Surrogate-model predictions

cubic Ba₃SnO (100) on a cubic CuCl (100) substrate by ML-r2SCAN+rVV10 (remark: this method failed a lab check: work of separation) → work of separation per unit area 1.8 J/m2
tetragonal MnPd (101) on a tetragonal BaNb₄O₆ (001) substrate by ML-r2SCAN+rVV10 → work of separation per unit area 1.6 J/m2
rhombohedral HgIn (011̄2) on an orthorhombic K₂PtS₂ (001) substrate by ML-r2SCAN+rVV10 (remark: this method failed a lab check: work of separation) → work of separation per unit area 0.4 J/m2
orthorhombic SrZrO₃ (101) on a cubic SrS (100) substrate by ML-r2SCAN+rVV10 → work of separation per unit area 1.7 J/m2